- TbCo2Ni2 (001) surface in I4/mmm: ML-RPBE N adsorption energy (RPBE) -0.87 eV
- Fe$_{4}$O$_{3}$ (iron oxide) in P2/m, (001)-oriented surface: ML-RPBE OH adsorption energy (RPBE) -0.22 eV
- Pd8Fe7In3 in Amm2, (102) surface: ML-RPBE H adsorption energy (RPBE) -0.41 eV
- Ta$_{5}$Nb$_{2}$Fe intermetallic in Pbam, (021)-oriented surface: ML-RPBE CH$_{3}$ adsorption energy (RPBE) -0.04 eV